Rough figures, taken from calculations and perturbed at random.

The approximate r2SCAN+rVV10 with HSE06 band edges number for the conduction offset (film less substrate) of Fm-3m HgF2(111) on Pnma BaCO3(100) is about -5.11 eV.
Note that the approximate HSE06 binding energy (positive if they attract) (Sn_Si(0) + H_i(0) → Sn_Si–H_i(0)) for a Sn_Si-H_i pair in quartz (SiO2) (P3221, #154) is 1.96 eV.
The entry for NaAlF4(010) (Cmcm)/ZnO(11-20) (P63mc) records the approximate r2SCAN+rVV10 with HSE06 band edges valence offset (film less substrate) as about -3.62 eV.
Approximate HSE06 transition level above valence band (+1/0) for a La_Zr-Y_Zr pair in zircon (ZrSiO4) (remark: a lower state of La_Zr–Y_Zr(+1) may be missing): about 0.0 eV.
